Estimates for ideal, clean interfaces

NaF(110) covered by Bi(0001) was studied in ML-predicted r2SCAN+rVV10 (remark: this method failed a lab check: a work of adhesion's change between two substrates), where its work of separation equals 0.21 J m⁻².
Within ML-predicted r2SCAN+rVV10, VC(001) covered by Zr(0001) (remark: this method has passed no lab check, and failed one on pairs that react) is found to have a work of separation of 4.07 J m⁻².
HfO$_{2}$(10$\bar{1}$) (P2$_{1}$/c) on a BaTe$_{2}$(112) (I4/mcm) substrate was studied in ML-predicted r2SCAN+rVV10, where its work of separation equals 1.05 J m⁻².
Fm-3m Pd(110) on Fm-3m ThO2(110) was studied in ML-predicted r2SCAN+rVV10 (remark: this method failed a lab check: work of separation), where its work of separation equals 1.94 J m⁻².
Within ML-predicted r2SCAN+rVV10, Fddd TiGe2(001) on P4/mmm FePd(001) is found to have a work of separation of 3.91 J m⁻².
Within ML-predicted r2SCAN+rVV10, TiSi-terminated Ti$_{5}$Si$_{3}$(0001) covered by Al(001) (remark: this method has passed no lab check, and failed one on pairs that react) is found to have a work of separation of 2.42 J m⁻².
P42/mnm RuO2(110) on P63/mmc Ta2GaC(0001) was studied in ML-predicted r2SCAN+rVV10, where its work of separation equals 4.89 J m⁻².
Rb$_{2}$PtC$_{2}$(10$\bar{1}$0) (P$\bar{3}$m1) on a Si(100) (Fd$\bar{3}$m) substrate was studied in ML-predicted r2SCAN+rVV10, where its work of separation equals 1.04 J m⁻².
Ru(0001) (P6$_{3}$/mmc) on a LaBr$_{3}$(11$\bar{2}$0) (P6$_{3}$/m) substrate was studied in ML-predicted r2SCAN+rVV10 (remark: this method failed a lab check: work of separation), where its work of separation equals 0.63 J m⁻².
Within ML-predicted r2SCAN+rVV10, Pm-3m ZrRh3(110) on Pnma YFeO3(001) (remark: this method failed a lab check: work of separation) is found to have a work of separation of 2.73 J m⁻².
Within ML-predicted r2SCAN+rVV10, corundum-type In$_{2}$O$_{3}$(11$\bar{2}$0) covered by CoAl(110) (remark: this method failed a lab check: a work of adhesion's change between two substrates) is found to have a work of separation of 2.19 J m⁻².
Pm-3m MgPd(110) on Pnma Nb2C(100) was studied in ML-predicted r2SCAN+rVV10, where its work of separation equals 2.59 J m⁻².
Within ML-predicted r2SCAN+rVV10, Pm-3m LaPd3(111) on Fm-3m GeTe(100) (remark: this method failed a lab check: work of separation) is found to have a work of separation of 1.81 J m⁻².
Within ML-predicted r2SCAN+rVV10, Li$_{3}$PO$_{4}$(010) covered by TiN(001) (remark: this method failed a lab check: a work of adhesion's change between two substrates) is found to have a work of separation of 0.69 J m⁻².
Within ML-predicted r2SCAN+rVV10, SrCaSi(001) (Pnma) on a Sr$_{2}$Si(001) (Pnma) substrate is found to have a work of separation of 1.48 J m⁻².
Within ML-predicted r2SCAN+rVV10, ZnSe(100) (F$\bar{4}$3m) on a SrZn$_{2}$P$_{2}$(10$\bar{1}$1) (P$\bar{3}$m1) substrate is found to have a work of separation of 0.88 J m⁻².